- Ga8RhLa2 (space group P-3, #147): ML-DFT-r2SCAN solar-weighted absorptance of an optically thick sample 34 %
- Hg2Ga5TaSc (space group C2/m, #12): ML-DFT-r2SCAN solar-weighted absorptance of an optically thick sample 39 %
- Mg2Ti2CuFAu2 (space group P-4m2, #115): ML-DFT-r2SCAN solar-weighted absorptance of an optically thick sample 46 %
- Ca2FeRhN (space group P2/m): ML-DFT-r2SCAN solar-weighted absorptance of an optically thick sample 51 %
- W18Mo9Cr12Mn10Ti6 (space group C2/m, #12): ML-DFT-r2SCAN solar-weighted absorptance of an optically thick sample 38 %
- CaYSi3Ag3 (space group Pm-3m, #221): ML-DFT-r2SCAN solar-weighted absorptance of an optically thick sample 45 %
- Sn7Ag2ScCa4Ba (space group P4/nmm, #129): ML-DFT-r2SCAN solar-weighted absorptance of an optically thick sample 43 %
- Zn3CoNb12 (space group Pmmm, #47): ML-DFT-r2SCAN solar-weighted absorptance of an optically thick sample 32 %
- Bi6In2HfCa4 (space group Pmc2_1, #26): ML-r2SCAN+rVV10 solar-weighted absorptance of an optically thick sample 52 %
- Ag2Cu6Mg4Ca3 (space group P-31m, #162): ML-DFT-r2SCAN solar-weighted absorptance of an optically thick sample 20 %
- Ca2FZn3Sn4 (space group P-4m2, #115): ML-DFT-r2SCAN solar-weighted absorptance of an optically thick sample 42 %
- PtCaSr2 (space group Cmcm, #63): ML-DFT-r2SCAN solar-weighted absorptance of an optically thick sample 42 %
- PtCuCaB (space group P4/nmm, #129): ML-DFT-r2SCAN solar-weighted absorptance of an optically thick sample 44 %
- AlHfScSi2 (space group Imm2, #44): ML-DFT-r2SCAN solar-weighted absorptance of an optically thick sample 45 %
- Ni3Ru4Al (space group P4/mmm): ML-DFT-r2SCAN solar-weighted absorptance of an optically thick sample 27 %
- Y2PtAl6In4 (space group R-3m): ML-DFT-r2SCAN solar-weighted absorptance of an optically thick sample 37 %
- GaIn4La5 (space group P4/mmm, #123): ML-DFT-r2SCAN solar-weighted absorptance of an optically thick sample 39 %
- MnV8Si3Sn12 (space group P4/nbm, #125): ML-DFT-r2SCAN solar-weighted absorptance of an optically thick sample 45 %
- Ti4C2PO (space group P-6m2): ML-DFT-r2SCAN solar-weighted absorptance of an optically thick sample 47 %
- RhZn2Ir4Zr (space group P4/mmm, #123): ML-DFT-r2SCAN solar-weighted absorptance of an optically thick sample 39 %
- Sc3Pt2Ga4 (space group C2/m): ML-DFT-r2SCAN solar-weighted absorptance of an optically thick sample 45 %
- SnIn3Rh4Ba2 (space group P-4m2, #115): ML-DFT-r2SCAN solar-weighted absorptance of an optically thick sample 39 %
- NbScRuSb (space group F-43m): ML-DFT-r2SCAN solar-weighted absorptance of an optically thick sample 48 %
- CuCoZrGa (space group P6_3/mmc, #194): ML-DFT-r2SCAN solar-weighted absorptance of an optically thick sample 45 %